Surrogate-model predictions

TiAl (101)/ferroelectric orthorhombic HfO2 (110) junction
functional: ML-estimated r²SCAN+rVV10
remark: this method failed a lab check: work of separation
work of separation per unit area: 2.16 J/m^2

Mo3Ga (110)/Fe (110) junction
functional: ML-estimated r²SCAN+rVV10
work of separation per unit area: 4.92 J/m^2

Fd-3m Ti2C(100) on Fm-3m TiN(100)
functional: ML-estimated r²SCAN+rVV10
work of separation per unit area: 4.46 J/m^2

Hf2Ge (101)/TaNi3 (001) junction
functional: ML-estimated r²SCAN+rVV10
work of separation per unit area: 4.09 J/m^2

NbGe2 (10-11)/PtSb (10-10) junction
functional: ML-estimated r²SCAN+rVV10
work of separation per unit area: 1.81 J/m^2

HgF2 (111)/RbCl (100) junction
functional: ML-estimated r²SCAN+rVV10
work of separation per unit area: 0.42 J/m^2

SnO2 (101)/CaPdF6 (11-20) junction
functional: ML-estimated r²SCAN+rVV10
work of separation per unit area: 1.28 J/m^2

Cr2AlC (0001)/hexagonal CdSe (0001)A junction
functional: ML-estimated r²SCAN+rVV10
remark: this method failed a lab check: work of separation
work of separation per unit area: 2.37 J/m^2

P63/mmc Ti2AlN(0001) on I4/mcm Ir3Si(001)
functional: ML-estimated r²SCAN+rVV10
work of separation per unit area: 6.93 J/m^2

Bi (01-12)/Ti (0001) junction
functional: ML-estimated r²SCAN+rVV10
work of separation per unit area: 2.73 J/m^2

LaCd (100)/Cu (110) junction
functional: ML-estimated r²SCAN+rVV10
work of separation per unit area: 2.73 J/m^2

Pt2Si (112)/Pt (110) junction
functional: ML-estimated r²SCAN+rVV10
work of separation per unit area: 4.25 J/m^2

Sb(0001) on CaWO4(112) (scheelite structure)
functional: ML-estimated r²SCAN+rVV10
remark: this method failed a lab check: a work of adhesion's change between two substrates
interface separation energy: 0.33 J/m^2

Cu3Sn (021)/FeRh (110) junction
functional: ML-estimated r²SCAN+rVV10
work of separation per unit area: 2.97 J/m^2

Cmcm CaTi2O4(021) on Fm-3m Al(110)
functional: ML-estimated r²SCAN+rVV10
work of separation per unit area: 2.59 J/m^2

AcH2 (110)/Ba2ZnAs2 (110) junction
functional: ML-estimated r²SCAN+rVV10
remark: this method failed a lab check: work of separation
work of separation per unit area: 0.91 J/m^2

Cu3Au (110)/MgSc2S4 (110) junction
functional: ML-estimated r²SCAN+rVV10
remark: this method failed a lab check: work of separation
work of separation per unit area: 1.31 J/m^2

HfMo2 (110)/TiRu (110) junction
functional: ML-estimated r²SCAN+rVV10
work of separation per unit area: 5.06 J/m^2

CdAs2O6 (10-10)/ZnO2H2 (001) junction
functional: ML-estimated r²SCAN+rVV10
work of separation per unit area: 1.45 J/m^2

P4/nmm BaHfN2(001) on R-3m AgInO2(01-12)
functional: ML-estimated r²SCAN+rVV10
work of separation per unit area: 1 J/m^2

PrHg (111)/GaF3 (0001) junction
functional: ML-estimated r²SCAN+rVV10
remark: this method failed a lab check: work of separation
work of separation per unit area: 2.97 J/m^2

HfRu (100)/AlAs (110) junction
functional: ML-estimated r²SCAN+rVV10
remark: this method failed a lab check: work of separation
work of separation per unit area: 3.15 J/m^2

Pm-3m PdCu3(100) on C2/m NbSb2(20-1)
functional: ML-estimated r²SCAN+rVV10
work of separation per unit area: 2.38 J/m^2

P63/mmc Re(0001) on Fm-3m Fe3Al(100)
functional: ML-estimated r²SCAN+rVV10
work of separation per unit area: 4.78 J/m^2

K2Se (111)/CaCN2 (01-12) junction
functional: ML-estimated r²SCAN+rVV10
work of separation per unit area: 0.27 J/m^2

PtSn (10-10)/SrRuO3 (010) junction
functional: ML-estimated r²SCAN+rVV10
work of separation per unit area: 1.49 J/m^2

A15 W (111)/TiSe2 (0001) junction
functional: ML-estimated r²SCAN+rVV10
work of separation per unit area: 2.57 J/m^2

Pt3Sn(111) on TaB(101) (CrB structure)
functional: ML-estimated r²SCAN+rVV10
remark: this method has passed no lab check, and failed one on pairs that react
interface separation energy: 3.9 J/m^2

I4/m Ta4N5(100) on Fddd TiSi2(001)
functional: ML-estimated r²SCAN+rVV10
work of separation per unit area: 3.16 J/m^2

Nb5N6 (10-10)/NiSb (10-10) junction
functional: ML-estimated r²SCAN+rVV10
work of separation per unit area: 1.83 J/m^2

TiRu (110)/IrO2 (101) junction
functional: ML-estimated r²SCAN+rVV10
work of separation per unit area: 5.04 J/m^2

CdZnTe2 (112) [zincblende (110)]/Sc2S3 (001) junction
functional: ML-estimated r²SCAN+rVV10
work of separation per unit area: 0.43 J/m^2